# Predictions of a model fitted to DFT for real and hypothetical materials

formula	functional	interfacial energy [J/m2]
interface between Ta₅B₆ and β-Ga₂O₃(100)	ML-r2SCAN	1.36